Surrogate-model predictions

Compound & Method & Remark & Work of separation [J/m²] \\
\hline
face-centered cubic Au(110)/hexagonal CaIn₂P₂(101̄0) & ML-predicted r2SCAN+rVV10 & this method failed a lab check: work of separation & 1.26 \\
orthorhombic Ag₂BaSnSe₄(001)/tetragonal AgYTe₂(100) & ML-predicted r2SCAN+rVV10 & - & 0.51 \\
I4/mmm TiAl3(101) on Pm-3m TbZn(100) & ML-predicted r2SCAN+rVV10 & - & 3.07 \\
hexagonal Ru(101̄1)/orthorhombic Li₂PdO₂(001) & ML-predicted r2SCAN+rVV10 & this method failed a lab check: work of separation & 1.18 \\